A fitted model's guesses for known or invented materials (not simulated directly)

ML-hybrid DFT (HSE06) predicts that BaCaO3 (11-20) (space group P6_3/mmc) (from the bulk band edges) has an ionization potential of 5.24 eV.

ML-hybrid DFT (HSE06) gives Ag2CoCuF6 (0 1 1) (space group P2_1/c) (from the bulk band edges) an ionization potential of 7.18 eV.

ML-hybrid DFT (HSE06) gives calcium zirconium phosphate (0001) (space group R-3) (from the bulk band edges) an ionization potential of 9.01 eV.

ML-hybrid DFT (HSE06) predicts that the (2-1-16) surface of GePtSe3 (space group R-3) (from the bulk band edges) has an ionization potential of 5.87 eV.

ML-r2SCAN+rVV10 gives the (111) surface of SrSe (space group Pm-3m) (from the bulk band edges) an ionization potential of 3.99 eV.

ML-r2SCAN+U+rVV10 gives BrFeHO (1 0 0) (space group Pnma) (from the bulk band edges) an ionization potential of 5.91 eV.

ML-hybrid DFT (HSE06) gives Al3F8 (2 1 0) (space group P2_1/c) (from the bulk band edges) an ionization potential of 8.46 eV.

ML-hybrid DFT (HSE06) gives the (10-1) surface of Rb3Ca2PaTe6 (space group C2/m) (from the bulk band edges) an ionization potential of 4.85 eV.